C26H31NO4 (space group P1, no. 1), H vacancy hopping, ion charge: 2, path: the easiest
functional: ML-r2SCAN on a learned potential's paths
migration barrier: 0.71 eV

Ca2ScNbSe6 (space group P21/c), K on Ca's site
functional: ML-HSE06 hybrid DFT
remark: further charges may be stable
acceptor level (0/-) above Ev: 0.03 eV

Rb2OsCl6 (space group I4/mmm, no. 139)
functional: ML-r2SCAN+rVV10
average electron effective mass: 8.2 m₀

Zn5Si28P4 (space group P2/m), at 300 K
functional: ML-r2SCAN+rVV10
lattice thermal conductivity κ_pure of isotopically pure material: 12.3 W/(m·K)